Surrogate-model predictions

ML-predicted HSE06 hybrid DFT predicts that the oxygen self-interstitial paired with magnesium replacing hafnium in hafnium oxide in No. 29 (remark: shallow levels aren't counted) has a transition level ε(0/+1) measured from the VBM of 0.95 eV.